Values estimated by a neural network for possibly hypothetical materials.

Compound  Symmetry  Theory  Highest longitudinal piezoelectric charge constant d [pC/N]
Li2GeF6  P321  ML-DFT (r2SCAN)  1
Te4TiS4  I-42m  ML-DFT (r2SCAN)  20